ML-r2SCAN+rVV10 predicts that a neutral missing S atom in tetragonal ordered CdSe0.2S0.8 (space group I-4m2) (S-rich growth conditions) has a ΔEf of 2.95 eV.
ML-DFT-r2SCAN gives a neutral missing At atom in cubic Cd26LiSe26At (space group F-43m) (At-rich growth conditions) a ΔEf of 2.26 eV.
ML-r2SCAN+U predicts that a neutral missing Zn atom in schafarzikite-type zinc antimonite (Zn-rich growth conditions) has a ΔEf of 5.77 eV.
ML-DFT-r2SCAN predicts that a neutral missing O atom in orthorhombic ZrOs3O8 (space group Immm) (O-rich growth conditions) has a ΔEf of 4.06 eV.
ML-DFT-r2SCAN predicts that a neutral missing N atom in tetragonal MnHfN (space group P4_2/mmc) (N-rich growth conditions) has a ΔEf of 3.51 eV.
ML-DFT-r2SCAN predicts that a neutral missing N atom in orthorhombic Ga2Ca3N4 (space group P2_12_12_1) (N-rich growth conditions) has a ΔEf of 2.81 eV.
ML-DFT-r2SCAN predicts that a neutral O vacancy in BiRuO4 (space group P21) (O-rich) has a ΔEf of 2.02 eV.
ML-DFT-r2SCAN predicts that a neutral O vacancy in Mg2Al3Ga3Cu4O12 (space group C2) (O-rich) has a ΔEf of 4.98 eV.
ML-r2SCAN+rVV10 predicts that a neutral missing Te atom in tetragonal CuMg4Te5 (space group I-4) (Te-rich growth conditions) has a ΔEf of 1.78 eV.
ML-DFT-r2SCAN predicts that a neutral Ge vacancy in MgCdGe (space group F-43m) (Ge-rich) has a ΔEf of 1.81 eV.
ML-DFT-r2SCAN gives a neutral missing Te atom in monoclinic TiTeSe2O8 (space group C2/c) (Te-rich growth conditions) a ΔEf of 5.11 eV.
ML-DFT-r2SCAN predicts that a neutral missing Ba atom in tetragonal Ba8Se5S2 (space group I4/mmm) (Ba-rich growth conditions) has a ΔEf of 1.41 eV.
ML-DFT-r2SCAN gives a neutral missing S atom in rhombohedral Sc2(SO4)3 (scandium(III) sulfate) (space group R-3c) (S-rich growth conditions) a ΔEf of 9.71 eV.
ML-DFT-r2SCAN gives a neutral missing Ni atom in cubic Ni17Rh16Lu15 (space group F-43m) (Ni-rich growth conditions) a ΔEf of 0.21 eV.
ML-DFT-r2SCAN gives a neutral missing Ru atom in tetragonal Ru2V3 (space group P4/mmm) (Ru-rich growth conditions) a ΔEf of 2.12 eV.
ML-DFT-r2SCAN predicts that a neutral Nb vacancy in Sn2Nb2O7 (space group P-1) (Nb-rich) has a ΔEf of 9.84 eV.
ML-DFT-r2SCAN gives a neutral missing Ra atom in orthorhombic RaSiSe3 (space group Pnma) (Ra-rich growth conditions) a ΔEf of 6.96 eV.
ML-DFT-r2SCAN gives a neutral missing Co atom in orthorhombic GaCoSe3 (space group Pnma) (Co-rich growth conditions) a ΔEf of 2.68 eV.
ML-r2SCAN+U predicts that a neutral missing Cr atom in monoclinic Cr2P3O11 (space group C2/c) (Cr-rich growth conditions) has a ΔEf of 10.47 eV.
ML-DFT-r2SCAN gives a neutral missing Co atom in cubic CoGa2Ta2Si2 (space group Fm-3m) (Co-rich growth conditions) a ΔEf of 0.94 eV.
ML-DFT-r2SCAN predicts that a neutral missing Sr atom in monoclinic Sc4SrO7 (space group C2/c) (Sr-rich growth conditions) has a ΔEf of 10.05 eV.
ML-DFT-r2SCAN predicts that a neutral missing C atom in tetragonal ordered Zr2.4Ti1.6GeC3 (space group P4/mmm) (C-rich growth conditions) has a ΔEf of 0.86 eV.
ML-DFT-r2SCAN predicts that a neutral missing Ga atom in orthorhombic Ga5Ag2Ca (space group Immm) (Ga-rich growth conditions) has a ΔEf of 0.34 eV.